Estimates for ideal, clean interfaces

Crystal  Method  Remark  Interfacial work of separation [J/m²]
F-43m GaP(100) on C2/m Lu2Si2O7(110)  ML-estimated r2SCAN+rVV10  -  1.01
Pd(111) on OsB2(210) (ruthenium diboride structure)  ML-estimated r2SCAN+rVV10  this method has passed no lab check, and failed one on pairs that react  3.7
orthorhombic Ti3B4(001)/MAX-phase Ti2GaN(0001) interface  ML-estimated r2SCAN+rVV10  -  3.56
tetragonal Nb4N5(001)/orthorhombic MoP2(010) interface  ML-estimated r2SCAN+rVV10  -  1.45
tetragonal ZrSiS(001)/cubic YH2(110) interface  ML-estimated r2SCAN+rVV10  -  1.62
MgCu2-type HfMo2(111)/orthorhombic BaCl2(001) interface  ML-estimated r2SCAN+rVV10  this method failed a lab check: work of separation  0.99
triclinic HfZrO4(101) [baddeleyite (-101)]/tetragonal BaS3(101) interface  ML-estimated r2SCAN+rVV10  -  0.71
tetragonal CuMnAs(001)/A15 Nb3Au(100) interface  ML-estimated r2SCAN+rVV10  -  3.75
L12 PaIr3(100)/PbFCl-type LaSF(101) interface  ML-estimated r2SCAN+rVV10  this method failed a lab check: work of separation  2.08
P4/nmm CuMnAs(001) on Pbam Y4C5(010)  ML-estimated r2SCAN+rVV10  -  2.59
trigonal Ag2F(10-10)/rutile-type IrO2(100) interface  ML-estimated r2SCAN+rVV10  -  1.31
C2/m TaSb2(20-1) on F-43m AlSb(110)  ML-estimated r2SCAN+rVV10  this method failed a lab check: work of separation  0.79
CaF2-type NiSi2(111)/cubic NbC(100) interface  ML-estimated r2SCAN+rVV10  -  2.12
rhombohedral CaMgC2O6(10-11)/rhombohedral NaScO2(0001) interface  ML-estimated r2SCAN+rVV10  -  1.1
CaF2-type NiSi2(111)/orthorhombic MoP2(111) interface  ML-estimated r2SCAN+rVV10  -  1.95
Hf(0001) in contact with Si-terminated Mo5Si3(110)  ML-estimated r2SCAN+rVV10  this method has passed no lab check, and failed one on pairs that react  3.72